Values estimated by a neural network for real and hypothetical materials (not calculations)

NiHf3S6 in P-31c, neutral S vacancy, S-rich | ML-r²SCAN | unrelaxed formation energy: 4.19 eV
OPYZn in No. 166, Fe interstitial (Fe_i) | ML-r2SCAN, against HSE06's band edges | defect's deepest level, from the nearer band edge: 0.74 eV
KB3Se5 in Pna21 | ML-r²SCAN | cohesive energy: 4.01 eV/atom
Ba2Bi2Se5 in P-3m1 | ML-r2SCAN+SOC | r2SCAN gap with the coupling: 0.26 eV